1. tetragonal As₂SiS₆ in P4/n, #85: ML-r2SCAN+rVV10 formation energy -0.26 eV atom⁻¹